Machine-learning estimates, not calculations

Compound & Method & Remark & Work of separation [J/m²] \\
\hline
RuSi (100) deposited on SnO$_{2}$ (110) & estimated r2SCAN+rVV10 & - & 1.7 \\
P63/mmc Co(0001) on F-43m LuNiSb(110) & estimated r2SCAN+rVV10 & this method failed a lab check: work of separation & 2.9 \\
V$_{6}$C$_{5}$ (0001) deposited on ScPt$_{3}$ (111) & estimated r2SCAN+rVV10 & - & 4.6 \\
MnAl (001) deposited on TiSi$_{2}$ (010) (Cmcm) & estimated r2SCAN+rVV10 & - & 3.8 \\